Approximate values from a learned model for possibly hypothetical materials:

[ML-HSE06] Ni4IrPb3F24 (space group Cm): electronic permittivity = 2.7
[ML-r2SCAN and r2SCAN+rVV10] TlAcS2 (space group P4/mmm): electronic permittivity = 6.8
[ML-HSE06] LaAgSnS4 (space group P21): electronic permittivity = 5.9
[ML-HSE06] NaH3C5O3S (space group P-1): electronic permittivity = 2.8
[ML-HSE06, on the structure from r2SCAN] K3TaSb2(LaO3)6 (space group P1): electronic permittivity in HSE06 = 3.6
[ML-r²SCAN] ScBi7As8 (space group F-43m): electronic permittivity = 22
[ML-r²SCAN] double perovskite Cs2NaInF6: electronic permittivity by r2SCAN = 2.2
[ML-r²SCAN] BaPd2F6 (space group C2/c): electronic permittivity = 3.2
[ML-r²SCAN] Mg2As2O7 (space group I4122): electronic permittivity = 3.0
[ML-HSE06] Sr4RhTaO8 (space group Cmmm): electronic permittivity = 4.2
[ML-r²SCAN] Y3Ta2SbO12 (space group P2): electronic permittivity by r2SCAN = 4.3
[ML-r²SCAN] La3Y3ScInO12 (space group P-1): electronic permittivity = 4.3
[ML-HSE06] Ta3TeCl7 (space group P3m1): electronic permittivity = 5.4
[ML-HSE06] B2Cr2O9 (space group Pmn21): electronic permittivity = 3.3
[ML-HSE06] beta-C2H2O4: electronic permittivity = 2.5
[ML-r2SCAN+U and HSE06] AgNiIrBr6 (space group P-31c): electronic permittivity = 4.7